Machine-learning estimates, not calculations

Q: What does ML-estimated HSE06 give for substitutional bromine on the carbon sublattice next to gallium replacing a carbon atom in C (Fd-3m) (remark: shallow levels aren't counted)?
A: The ε(-1/-2) referenced to the valence band edge is 5.13 eV.

Q: What does surrogate r2SCAN give for interstitial beryllium diffusion in BN (F-43m) (zinc-blende, charge 0)?
A: The migration barrier is 1.42 eV.

Q: What does estimated HSE06 give for the Cr interstitial and the B-on-Mg substitution side by side in periclase (MgO)?
A: The pair binding energy at total charge +1 is 2.33 eV.

Q: What does surrogate HSE06 give for a pair made of C-site Li and Si-site vanadium in 4H-SiC (remark: shallow levels aren't counted)?
A: The acceptor ionization energy (0/-) is 1.49 eV.

Q: What does ML-predicted HSE06 give for the 1NN complex of the Al-on-Ge substitution with Co substituting for Ge in SiGe, ordered as zinc blende (the real alloy is random) (remark: shallow levels aren't counted)?
A: The 0/-1 charge-state transition energy above the VBM is 0.38 eV.

Q: What does estimated HSE06 give for a complex of a Si_Ga substitution and a V_N vacancy in wurtzite GaN?
A: The stabilization energy of the pair in Si_Ga(+1) + v_N(+1) → Si_Ga–v_N(+2) is -0.93 eV.

Task: estimate the ML-HSE06 result for S on O's site next to Si on In's site in crystalline InGaZnO4, with Ga and Zn ordered in rows.
Answer: charge-conserving binding energy for S_O(+2) + Si_In(+1) → S_O–Si_In(+3) -0.08 eV

Task: estimate the ML-predicted HSE06 result for migration of interstitial W in Al2O3 (R-3c) (corundum, charge +1).
Answer: diffusion barrier 2.91 eV

Task: estimate the ML-estimated r2SCAN result for F(i) with charge -1 in tetragonal SrTiO3.
Answer: rate-limiting migration barrier 1.11 eV

Q: What does ML-estimated HSE06 give for the complex formed by Si at a substitutional site and a vanadium interstitial in diamond-cubic germanium?
A: The binding energy (positive if they attract) (Si_Ge(0) + vanadium_i(+1) → Si_Ge–vanadium_i(+1)) is 0.12 eV.

Q: What does ML-estimated HSE06 give for a complex of a missing aluminum atom and an extra, interstitial chromium atom in rhombohedral LaAlO3 (remark: shallow levels aren't counted)?
A: The position of the -1/-2 level above the VBM is 3.53 eV.

Q: What does surrogate HSE06 give for the 1NN complex of I at a site normally held by O with one F atom in place of a host O atom in ferroelectric orthorhombic HfO2?
A: The energy lowering upon pairing, F_O(+1) + I_O(+3) → F_O–I_O(+4) is -0.22 eV.

Task: estimate the ML-predicted HSE06 result for the 1NN complex of the V_Si defect with one Lu atom in place of a host Si atom in β-Si3N4 (P63/m).
Answer: stabilization energy of the pair in Lu_Si(-1) + v_Si(-1) → Lu_Si–v_Si(-2) 1.11 eV

Q: What does ML-estimated HSE06 give for C on the La sublattice directly beside interstitial La in hexagonal La2O3 (P-3m1)?
A: The binding energy in the neutral charge state is 5.5 eV.

Task: estimate the ML-estimated HSE06 result for the Se_S-Sn_Mo complex in bulk 2H-MoS2.
Answer: binding energy (attraction positive) for Se_S(0) + Sn_Mo(0) → Se_S–Sn_Mo(0) -0.07 eV

Task: estimate the estimated HSE06 result for a single Se atom replacing O immediately neighbouring a vacant Sc site in cubic Sc2O3 (Ia-3) (remark: shallow levels aren't counted).
Answer: E(+2/+1) − E_VBM 1.5 eV

Task: estimate the estimated HSE06 result for the nearest-neighbour pair of Ag on the Ga sublattice and one Si atom in place of a host Ga atom in β-Ga2O3 (C2/m).
Answer: binding energy (positive if they attract) (Ag_Ga(0) + Si_Ga(+1) → Ag_Ga–Si_Ga(+1)) 0.34 eV

Task: estimate the ML-predicted HSE06 result for Al on the Ge site next to a Co atom at an interstitial site in quartz-type GeO2 (remark: shallow levels aren't counted).
Answer: transition level above valence band (+2/+1) 0.19 eV

Q: What does ML-estimated HSE06 give for a vacant aluminum site beside tungsten on the aluminum site in wurtzite AlN (remark: shallow levels aren't counted)?
A: The thermodynamic +3/+2 level above the valence band is 0.16 eV.

Q: What does ML-estimated HSE06 give for F on P's site next to Zn on In's site in cubic InP (F-43m) (remark: shallow levels aren't counted)?
A: The distance of the +1/-1 level below the conduction band is 0.02 eV.

Q: What does ML-estimated HSE06 give for the Lu_Cu-S_O pair in cuprite Cu2O (remark: shallow levels aren't counted)?
A: The energy of the +2/+1 transition above the valence band top is 1.2 eV.

Task: estimate the ML-predicted r2SCAN result for P in interstitial configuration, q = +1 in Y2O3 (Ia-3) (bixbyite).
Answer: kinetic barrier to long-range diffusion 1.44 eV

Q: What does estimated HSE06 give for the Cu_i defect in the first coordination shell of the O vacancy in α-quartz SiO2 (remark: shallow levels aren't counted)?
A: The +3/+1 transition level relative to the CBM (downward) is 6.48 eV.

Q: What does surrogate r2SCAN give for interstitial niobium diffusion in SnO (P4/nmm) (tetragonal, charge +4)?
A: The hopping barrier for long-range diffusion is 1.33 eV.